Machine-learning estimates, not calculations

ML-r2SCAN+rVV10 run on Pm-3m CsCl(110) on P63/mmc InSe(0001) finished: work of separation W_sep = 0.19 J m-2
ML-r2SCAN+rVV10 run on Bi2OS2(001) on top of SrZnF4(101) finished: work of separation W_sep = 0.47 J m-2
ML-r2SCAN+rVV10 run on Hf5Ge3(0001) on top of Cs2S3(110) (remark: this method failed a lab check: work of separation) finished: work of separation W_sep = 1.46 J m-2
ML-r2SCAN+rVV10 run on I4/mcm Hf2Ge(101) on Fm-3m RbI(100) (remark: this method failed a lab check: work of separation) finished: work of separation W_sep = 0.53 J m-2
ML-r2SCAN+rVV10 run on LaSb(100) on top of LaRu2(111) finished: work of separation W_sep = 1.49 J m-2
ML-r2SCAN+rVV10 run on P-3m1 Ti2O(01-11) on Pm-3m FeCo(110) finished: work of separation W_sep = 4.12 J m-2
ML-r2SCAN+rVV10 run on Pmn21 Cu2MgSiS4(010) on Pnma Cd2GeAs4(100) finished: work of separation W_sep = 0.61 J m-2
ML-r2SCAN+rVV10 run on Fm-3m VH2(111) on P-3m1 Ba5Nb4O15(0001) (remark: this method failed a lab check: work of separation) finished: work of separation W_sep = 0.47 J m-2
ML-r2SCAN+rVV10 run on ScS(100) on top of KErTe2(11-20) (remark: this method failed a lab check: work of separation) finished: work of separation W_sep = 0.6 J m-2
ML-r2SCAN+rVV10 run on Al(110) on top of Li3NbO4(110) (remark: this method failed a lab check: work of separation) finished: work of separation W_sep = 0.97 J m-2
ML-r2SCAN+rVV10 run on film of Sn(100) on YOF(0001) (remark: this method failed a lab check: a work of adhesion's change between two substrates) finished: work of separation W_sep = 0.32 J m-2
ML-r2SCAN+rVV10 run on Pm-3m YPt3(100) on I4/m Ti5Te4(100) finished: work of separation W_sep = 2.18 J m-2
ML-r2SCAN+rVV10 run on Pm-3m TmTl(111) on R-3m HgIn(11-20) finished: work of separation W_sep = 1.98 J m-2
ML-r2SCAN+rVV10 run on Pnma NiGe(001) on P21212 Pd7Se4(010) finished: work of separation W_sep = 2.58 J m-2
ML-r2SCAN+rVV10 run on AlInP2(100) [zincblende (110)] on top of CuAlS2(101) finished: work of separation W_sep = 1.11 J m-2
ML-r2SCAN+rVV10 run on MoP2(111) on top of TaN(10-11) (P-6m2) finished: work of separation W_sep = 3.98 J m-2
ML-r2SCAN+rVV10 run on LiPb(11-20) on top of tetragonal PbTiO3(210) (remark: this method failed a lab check: work of separation) finished: work of separation W_sep = 1.29 J m-2
ML-r2SCAN+rVV10 run on TiAlN2(001) [rock salt (100)] on top of orthorhombic SrZrO3(010) (remark: this method failed a lab check: work of separation) finished: work of separation W_sep = 2.75 J m-2
ML-r2SCAN+rVV10 run on ZrMo2(110) on top of Na(100) finished: work of separation W_sep = 1.31 J m-2
ML-r2SCAN+rVV10 run on Fm-3m K2O(111) on P63/mmc CaIn2P2(0001) finished: work of separation W_sep = 0.51 J m-2
ML-r2SCAN+rVV10 run on P-3m1 Co2AlSi2(01-11) on P21/c MoO2(010) finished: work of separation W_sep = 1.69 J m-2
ML-r2SCAN+rVV10 run on P63/mmc Pt2Si3(0001) on Fm-3m Na2S(111) (remark: this method failed a lab check: work of separation) finished: work of separation W_sep = 0.7 J m-2
ML-r2SCAN+rVV10 run on In(001) on top of ScB12(100) finished: work of separation W_sep = 1.88 J m-2
ML-r2SCAN+rVV10 run on P6/mmm AlB2(0001) on R-3m RbPrSe2(0001) (remark: this method failed a lab check: work of separation) finished: work of separation W_sep = 0.4 J m-2
ML-r2SCAN+rVV10 run on Mg(0001) on top of CuAl2(110) finished: work of separation W_sep = 1.68 J m-2
ML-r2SCAN+rVV10 run on P42/mnm SnO2(100) on Immm LiC(011) finished: work of separation W_sep = 0.82 J m-2
ML-r2SCAN+rVV10 run on NiSi(111) on top of ZrGe2(010) finished: work of separation W_sep = 3.18 J m-2
ML-r2SCAN+rVV10 run on Na(100) on top of TaRu(110) finished: work of separation W_sep = 1.45 J m-2
ML-r2SCAN+rVV10 run on C2/m Ga2O3(100) on I-42d AgGaTe2(103) finished: work of separation W_sep = 0.36 J m-2
ML-r2SCAN+rVV10 run on film of Zr(0001) on NiGe(210) (remark: this method has passed no lab check, and failed one on pairs that react) finished: work of separation W_sep = 3.43 J m-2
ML-r2SCAN+rVV10 run on film of Ce(001) on VB(111) (remark: this method has passed no lab check, and failed one on pairs that react) finished: work of separation W_sep = 3.33 J m-2
ML-r2SCAN+rVV10 run on Ti2N(110) on top of TaGe2(10-10) finished: work of separation W_sep = 3.9 J m-2